Approximate values from a learned model for real and hypothetical materials (not simulated directly).

With ML-DFT (r2SCAN), we obtain for the hexagonal Al3FeSc3Ge2 (30-31) surface (P-62m, #189) a work function of 3.91 eV.

Calculations on PdSnGe (Cmce) with ML-DFT (r2SCAN) yield a predicted band-gap energy of 0.00 eV.